Machine-learning estimates, not calculations

surrogate r²SCAN+rVV10 predicts that the PtAl(110)/PtCoO₂(0001) interface has a work of interfacial separation of 4.9 J m⁻². surrogate r²SCAN+rVV10 gives the Ta₂B(001)/Ta(110) interface a work of interfacial separation of 5.4 J m⁻². surrogate r²SCAN+rVV10 gives Imm2 Cu2GeTe3(101) on P63mc ZnS(10-10) (remark: this method failed a lab check: work of separation) a work of interfacial separation of 0.5 J m⁻². surrogate r²SCAN+rVV10 gives Cmmm Nb5B6(010) on I4/mmm Rb2CaH4(001) (remark: this method failed a lab check: work of separation) a work of interfacial separation of 0.6 J m⁻². surrogate r²SCAN+rVV10 gives Fm-3m Au(111) on Cmc21 WP2(021) a work of interfacial separation of 1.6 J m⁻². surrogate r²SCAN+rVV10 predicts that the SrSn(010)/ZrSi₂(001) interface has a work of interfacial separation of 1 J m⁻². surrogate r²SCAN+rVV10 gives the interface between Sn(100) and GeO₂(100) (rutile structure) (remark: this method failed a lab check: a work of adhesion's change between two substrates) a work of separation (WoS) of 0.4 J m⁻². surrogate r²SCAN+rVV10 predicts that I41/amd ThCl4(101) on I4/m Ba2CaWO6(112) has a work of interfacial separation of 0.9 J m⁻². surrogate r²SCAN+rVV10 gives the interface between La(001) and Al₂O₃(0001) (corundum structure) (remark: this method failed a lab check: a work of adhesion's change between two substrates) a work of separation (WoS) of 1.8 J m⁻². surrogate r²SCAN+rVV10 predicts that Fm-3m Pd(100) on P-3m1 La2O3(01-11) (remark: this method failed a lab check: work of separation) has a work of interfacial separation of 1.3 J m⁻². surrogate r²SCAN+rVV10 gives the IrSi(011)/Zn₂PN₃(100) interface (remark: this method failed a lab check: work of separation) a work of interfacial separation of 2 J m⁻². surrogate r²SCAN+rVV10 gives the Cd(10-10)/Hf₂Ge(112) interface a work of interfacial separation of 2.4 J m⁻². surrogate r²SCAN+rVV10 gives CuPd(110) on TiB(101) (FeB structure) (remark: this method has passed no lab check, and failed one on pairs that react) a work of separation (WoS) of 3.7 J m⁻². surrogate r²SCAN+rVV10 gives I4/m Ti5Te4(100) on Fm-3m YB12(110) a work of interfacial separation of 1.3 J m⁻². surrogate r²SCAN+rVV10 gives the Cu(100)/ZrH₂(112) interface a work of interfacial separation of 2.3 J m⁻². surrogate r²SCAN+rVV10 gives the YPt₂(110)/TaO₂(110) interface a work of interfacial separation of 2.1 J m⁻².